PdSe2(001)/SiGe(110) interface, coincidence cell 2 by ML-r2SCAN+rVV10 -> shortest distance across 2.31 Å
Ca3Sc3Co2AgBi in Ima2 by ML-r²SCAN -> largest spin moment within a sphere 1.27 μB
Ba4As2O in I4mm by ML-r2SCAN shifted to the HSE06 gap with spin–orbit coupling -> efficiency of an ideal solar cell 0.5 μm thick by direct absorption 28.7 %
SrCdCuPdF8 in Pm by ML-r²SCAN -> transverse sound speed 2.12 km/s
Rh5N6 in Immm by ML-r²SCAN -> daylight through a 10 nm film 20.9 %
PuV2H7 in P41212 by ML-r2SCAN shifted to the HSE06 gap -> refractive index at 589 nm 3.69
LaMgAl4In2 in R-3m by ML-r²SCAN -> unscreened plasma energy of free electrons 5.01 eV
RbNdS2(10-14)/NdTe(100) interface by ML-r2SCAN+rVV10 -> shortest distance across 2.88 Å
Sr3I2O9 in R-3c by ML-r²SCAN -> Debye temperature 298 K
K2Na6TeS3 in C2/m by ML-r2SCAN+rVV10 -> longitudinal sound speed 4.38 km/s
stannite Ag2CdSnS4 by ML-r²SCAN -> electron polaron mass 0.126 m_e
SrTaVO6 in P21212 by ML-r²SCAN -> magnetic moment 0.000 μB/atom